These calculated values have been blurred a little, so none is exact.

With approximate DFT (r2SCAN), the energy relative to the main interface site (in place of Al, in the first atomic layer of Al0.5Ga0.5As) for B replacing Al or Ga at the interface of Al0.5Ga0.5As grown on GaAs(001) (1.56×10¹⁴ per cm²) is about 0.0 eV.
Q: What is the approximate r2SCAN (Ansatz, on VASP's structure) segregation energy from the bulk for As substituting for Si on the film side of the interface between Si and amorphous Y0.33Si0.67 (sample 4, site 3, coordinated by 3 Y and 3 Si)? A: -1.3 eV.
In the approximate hybrid DFT (HSE06) description of the Co-Sn pair (Co_i–Sn_Si) in Si, the binding energy (positive if they attract) (between neutral defects) is 0.2 eV.
Note that the approximate hybrid DFT (HSE06) transition level above valence band (-1/-2) for the Zn-Mg pair (Zn_Ga–Mg_Ga) in monoclinic Ga2O3 is about 1.96 eV.
Result for sulfur replacing germanium or silicon at the interface of Si0.5Ge0.5 grown on (001)-oriented germanium (1.55×10¹⁴ per cm²) (remark: the alloy is an ordered stand-in), approximate hybrid DFT (HSE06) level, segregation energy (from the interior of Si0.5Ge0.5): 0.03 eV.
The approximate hybrid DFT (HSE06) value of the binding energy (positive if they attract) (between neutral defects) for the H-Ga pair (H_i–Ga_Ge) in Ge is 1.30 eV.
Checked the approximate r2SCAN with HSE06 band edges hole barrier for IrSi on BP(001) (remark: this method failed a lab check: a barrier's change between two contacts on one III–V crystal; this method failed a lab check: a barrier's change between two nitrides or other such compounds on Si or Ge) and got 0.9 eV.
Approximate hybrid DFT (HSE06) | O on S's site next to a vacancy of S in 2H-WS2 (P63/mmc) | binding energy (positive if they attract) (O_S(0) + v_S(0) → O_S–v_S(0)) | 0.05 eV
For the O-C pair (O_i–C_Si) in Si, the approximate hybrid DFT (HSE06) binding energy (positive if they attract) (between neutral defects) is about 0.04 eV.
Question: For the Si-Li pair (Si_Ga–Li_Zn) in monoclinic ZnGaInO4 (#10, an ordered alloy), what is the binding energy (positive if they attract) (between neutral defects) in approximate hybrid DFT (HSE06)? Answer: about 3.07 eV.
Evaluating the hole barrier from the lower sheet into the upper for 1L-ZrSeS/1L-tin disulfide (remark: this method failed a lab check: barrier for holes) with approximate r2SCAN+rVV10 with HSE06 band edges gives about -1.04 eV.
For reference, the approximate HSE06 (VASP, unrelaxed) segregation energy from the bulk for Al substituting for Si in atomic layer 2 (site 2, coordinated by 1 Ti, 2 Ge and 2 Si) in sample 2 of an amorphous Ti0.50(Si,Ge)0.50 contact on Si0.5Ge0.5 is -1.09 eV.
The value we adopt for the approximate hybrid DFT (HSE06) binding energy (positive if they attract) (Fermi level at the host's own trapped electron's level) of the Nb-Al pair (Nb_Ti–Al_Ti) in rutile TiO2 (#136) (remark: sensitive to the host's soft mode) is about 0.20 eV.
For the binding energy (positive if they attract) (between neutral defects) for the Zn-Sb pair (Zn_Si–Sb_Si) in Si, the approximate hybrid DFT (HSE06) value is about 1.86 eV.
Turning to the Y-Y pair (Y_Zr–Y_Zr) in monoclinic ZrO2 (#14), the approximate hybrid DFT (HSE06) metastable transition level above valence band (-1/-2) amounts to 0.75 eV.
The table lists the approximate hybrid DFT (HSE06) binding energy (positive if they attract) (Fermi level at the valence band's top) for Ag on Cd's site next to a vacancy of Cd in zinc-blende CdTe (F-43m) (remark: Ag_Cd–v_Cd can rearrange into a lower defect) as 0.03 eV.
Q: What is the approximate DFT (r2SCAN) activation energy of diffusion for vacancy-mediated vanadium diffusion on the Rh sublattice in Rh? A: about 3.7 eV.
Approximate DFT (r2SCAN) predicts the migration barrier (within the (0 0 1) plane) for vacancy-mediated Al diffusion on the Ta sublattice in WC-type TaN (remark: 2 of the search's elastic bands or relaxations gave no result, which could hide a lower path) to be 3.48 eV.
